Calculated results with some random noise added

Within approximate hybrid DFT (HSE06), silicon incorporated on the hafnium sublattice next to tungsten incorporated on the hafnium sublattice in monoclinic HfO₂ is found to have a binding energy of the complex (Si_Hf (q = 0) + W_Hf (q = +1) → (Si_Hf-W_Hf) (q = +1), isolated defects minus complex) of 0.66 eV.

Within approximate hybrid DFT (HSE06), beryllium incorporated on the gallium sublattice next to calcium incorporated on the gallium sublattice in wurtzite GaN is found to have a binding energy of the complex (Be_Ga (q = 0) + Ca_Ga (q = 0) → (Be_Ga-Ca_Ga) (q = 0), isolated defects minus complex) of 1.06 eV.